Sr3Nb2O8 (P-3m1) was studied in ML-DFT-r2SCAN, where its slope of Eg versus pressure equals 29 meV/GPa.

Sr2MgI6 (P-31m) was studied in ML-r²SCAN+rVV10, where its ab-plane hole mass equals 2.64 m₀.

Within ML-DFT-r2SCAN, Sr2Y4Ti5O18 (Aea2, no. 41) is found to have a V/N of 11.9 Å^3/atom.

Within ML-DFT-r2SCAN, ordered Hf1.5Ti0.5Au (P4/mmm, no. 123) is found to have a formation energy per atom including spin-orbit coupling of -0.35 eV/atom.

Within ML-r²SCAN+rVV10, Cu2HgSnTeO3 (Cm) is found to have an interband part of Im ε(ω) at a photon energy of 0.75 eV of 4.33.

Within ML-r²SCAN+rVV10, Fr2GeP2 (Ibam) is found to have a formation energy per atom including spin-orbit coupling of -0.48 eV/atom.

Within ML-DFT-r2SCAN, C9H6O2 (P-1, no. 2) (at 300 K) is found to have a percentage contribution of four-phonon processes to the scattering of heat-carrying phonons of 20.2.

RaAg2Sn2Se6 (I222) was studied in ML-DD-r²SCANH with spin-orbit coupling, where its DD-r²SCANH direct–fundamental gap difference Eg,dir − Eg equals 0.191 eV.

Al7TlTe3Se2O26 (R3, no. 146) was studied in ML-DFT-r2SCAN, where its m*_pol (electron) equals 1.70 m₀.

Within ML-DFT-r2SCAN, Yb3ScAl13Co3O30 (C2/m, no. 12) is found to have a m*_pol (electron) of 9.5 m₀.

InIrZn2 (Cmcm) was studied in ML-DFT-r2SCAN, where its (ρλ)_max (worst transport axis) equals 22.7 ×10⁻¹⁶ Ω m².

LiYTe3O8 (P3m1, no. 156) was studied in ML-r²SCAN+U, where its highest zone-centre LO frequency equals 840 cm^-1.

SrAuF5 (P63/mmc) was studied in ML-DFT-r2SCAN, where its electron m* (∥ c) equals 2.52 m₀.

Within ML-DFT-r2SCAN, V6NiAu (I4/mmm, no. 139) is found to have a resistivity–mean free path product along the best axis of 12.8 ×10⁻¹⁶ Ω m².

Cs2HBr (R-3m, no. 166) was studied in ML-r²SCAN+rVV10, where its ab-plane hole mass equals 7.0 m₀.

a tetragonal SnO(001)/orthorhombic GeSe(001) stack was studied in ML-r²SCAN+rVV10 with HSE06 band edges, where its conduction-band edge of SnO above that of GeSe equals -0.86 eV.